Estimates, from a fitted model

# ML-estimated band gap [eV]
La$_4$Rb$_6$Ge$_3$S$_{15}$, 3.26
I$_{0.75}$Ta$_{0.25}$, 0.56
Bi14Mo0.9S0.1O24, 3.08
C$_2$GeMn, 1.53
PtBaCl$_4$ [No. 60], 2.56
InPSe₀.₀₁S₃.₉₉, 3.27
K₂TiAg₂S₄, 2.29
Ba$_{0.8}$Sr$_{0.2}$O, 4.11
Sm2MnGe2Se6O, 1.72
Gd$_{0.97}$Y$_{0.03}$HO [No. 225], 3.99
LiSr0.1Eu0.9P, 0.89
Zn$_{0.9}$Cd$_{0.1}$Se, 2.52
KSnAsPd$_2$Se$_7$, 1.26
NdPH$_2$O$_5$, 6.87
Sm$_{1.85}$Nd$_{0.15}$O$_3$, 4.90
CaSm₂PbO₅, 3.46